Estimates, from a fitted model

ML-estimated volume modulus [gigapascals]
AlCrFeV: 163
AlCInZr: 117
Fe0.01Zn0.99CO3: 129
BrLa3S4: 61
Br2CoO6: 23.9
Mn2S4Ti: 61
Al6As: 75
Ge3N5Tb: 154
BeGa2O4: 210
Pt3Se8Te2: 46.5
P2Te3: 27.5
AlHfNbZr: 119
As12Fe4Na: 114
GdO: 150
Ca4N6Si2Zn: 120
CaMnN3: 91
O9Sr4Ta2: 97
Yb2Mn12As7: 77
BaO10V4: 73
CdO4Zn2: 137
InPS (P4/nmm): 55
TlInTe1.92Se0.08: 20.5
Ta0.89W0.11: 208
CsSiH3C3: 14.8